* glassy Zr$_{0.42}$B$_{0.1}$C$_{0.48}$ (density 1.547 g/cm³): ML-r2SCAN+rVV10 (remark: a learned potential made the glass) Young's modulus E 109 GPa
* glassy silicon zinc aluminum oxynitride (Zn/(Si+Zn+Al) = 0.19, Al/(Si+Zn+Al) = 0.04, N/(N+O) = 0.14): ML-r2SCAN+rVV10 (remark: a learned potential made the glass) formation energy -2.48 eV atom⁻¹
* Sr$_6$TeSe$_2$O$_3$ (C2/m): ML-HSE06 ε$_∞$ 4.36
* dicalcium cuprate (Immm), point defect Vac$_{Cu}^{0}$, copper chemical potential at its upper limit: ML-r²SCAN E$_{form}$ 1.77 eV
* glassy Zn$_{0.83}$In$_{0.17}$O$_x$: ML-r²SCAN (remark: a learned potential made the glass) ε(0) 13.0
* TiNbAs (Pnma), (102) surface: ML-r²SCAN adsorption energy of NH$_3$ calculated with the r²SCAN functional -1.41 eV
* ordered Ge$_{0.5}$Si$_{0.5}$ (F-43m), (110) slab: an ML model of the study of adsorption in HSE06+D4 (starting from r2SCAN's structures) adsorption energy of chlorine from HSE06 with the D4 dispersion correction -1.28 eV
* Lu$_2$WO$_6$ (P321): ML-HSE06 ε$_∞$ 4.15
* glassy Ti$_{0.3}$Sc$_{0.29}$Al$_{0.21}$B$_{0.2}$O$_{1.65}$: ML-r2SCAN+rVV10 (remark: a learned potential made the glass) Young's modulus E 116 GPa
* Zr6As2O (C2/m), (11-1) surface: ML-r²SCAN WF 3.43 eV
* AlAs/Mg$_{0.3125}$Zn$_{0.6875}$Se heterostructure, pseudomorphic on GaAs(001): ML-HSE06 with spin–orbit coupling (remark: this method failed a lab check) electron barrier from the first layer into the second layer -0.12 eV
* MoSi$_2$ (001)/BiNbO$_4$ (010) contact: ML-r2SCAN+rVV10 with HSE06 band edges (remark: this method failed a lab check) Schottky barrier height for electrons 1.67 eV
* Na$_3$Mo$_2$Br$_9$ (P6$_3$/m): ML-r2SCAN+U+rVV10 formation energy -1.19 eV atom⁻¹
* V$_5$Rh$_6$Ni (P1): ML-r²SCAN estimated bandgap 0.00 eV
* Sn$_4$SiS$_6$ (Cc): ML-r2SCAN and r2SCAN+rVV10 static relative permittivity 24.1
* Ta$_2$Ru (I4/mmm): ML-r²SCAN unscreened plasma frequency 5.20 eV